Estimates, from a fitted model

For each compound: ML-estimated phonon thermal conductivity [W/(m K)]; ML-estimated bulk modulus K [GPa]
orthorhombic Ba3 Ga1 Sb3 (Cmce): 0.81 30.8
Sb2 Sn2 Zn1: 2.11 48.8
IFS: 1.13 11.1
Sb2OsSe: 3.27 89
Fe<sub>3</sub>Si<sub>0.68</sub>P<sub>0.32</sub>: 4.77 163
tetragonal Ga<sub>0.95</sub>Al<sub>0.05</sub>CuS<sub>2</sub> (I-42d): 7.3 93
Cd2TeS: 3.72 52
GeVTe3: 2.04 36.5
Ni2 Sb2 Sr1: 2.68 62
Cr1 Ga2: 3.45 90
Eu1 Li3 Mg2 Sb3: 2.05 34.5
Cu0.01Bi2Te2Se0.05S0.95: 0.76 38.8
Na<sub>0.15</sub>Rb<sub>2.85</sub>LaAs<sub>2</sub>: 0.63 20.4
Fe<sub>0.65</sub>Mn<sub>0.35</sub>B: 31.9 234
CaZnSi: 4.30 60
In1 N6 Ni1: 6.4 41.0
Al2 Ba5 Sb6: 0.79 33.4
Bi2 Mg2 Sr1: 4.03 36.5
MnFe2Ni3: 19.0 151
Bi2 Si2 Tb5: 2.29 67
Ga9 Ru8 Sm26: 1.68 63
Cs2AgTe4: 0.418 16.2
Nb0.765Pd0.085CoSb: 3.37 144
S1 Te1 Ti1: 3.72 34.3
As1 Fe1 K1: 4.01 35.2
Pt<sub>0.99</sub>Rh<sub>0.01</sub>As<sub>2</sub>: 19.0 214
Ce<sub>0.225</sub>Pr<sub>0.675</sub>Fe<sub>4</sub>Sb<sub>12</sub>: 1.22 89
TiAs2Os: 5.9 170
In3Te0.15S3.85: 0.93 48.1
Cu<sub>0.07</sub>Ag<sub>0.93</sub>InTe<sub>2</sub>: 1.25 35.5
RuGe<sub>0.59</sub>Sb<sub>2</sub>S<sub>0.41</sub>: 2.05 101